Surrogate-model predictions

{"formula": "Al(001) on Ta2C(01−11) (anti-CdI2 structure)", "xc": "estimated r2SCAN+rVV10", "remark": "this method has passed no lab check, and failed one on pairs that react", "separation work [J/m^2]": 3.08}